crystal & symmetry & system & method & remark & result \\
\hline
glassy Ti$_{0.41}$Nb$_{0.3}$La$_{0.29}$O$_{2.005}$ & - & - & ML-r²SCAN with HSE06's shift & a learned potential made the glass; this method failed a lab check & estimated Tauc band gap 4.32 eV \\
amorphous Al55Zr29Te13La3 oxide & - & - & ML-r2SCAN meta-GGA & a learned potential made the glass & static dielectric constant ε$_0$ 14.3 \\
InAs/In$_{0.25}$Al$_{0.75}$As$_{0.8125}$Sb$_{0.1875}$ heterojunction on a (001) InP substrate & - & - & ML-HSE06 + spin-orbit coupling & this method failed a lab check & conduction-band offset (In$_{0.25}$Al$_{0.75}$As$_{0.8125}$Sb$_{0.1875}$ minus InAs) 1.05 eV \\
BiIn2GaS6 & C2/c & - & ML-r²SCAN+rVV10 & - & formation energy from the elements -0.61 eV atom⁻¹ \\
Th2BiTe & R-3m & (10-14) surface & ML-r2SCAN meta-GGA & - & electron work function 3.10 eV \\
Au solute in Cu at 400 K & - & - & ML-r2SCAN meta-GGA & - & grain-boundary segregation free energy ΔG$_{seg}$ -0.34 eV \\
Rh & P6$_3$/mmc & isolated Zn solute atom & ML-r2SCAN meta-GGA & - & solution energy relative to the elemental solute -0.56 eV \\
pyrochlore O$_7$Pr$_2$Sn$_2$ & - & - & ML-r2SCAN meta-GGA & - & m$_e$* 0.36 mₑ \\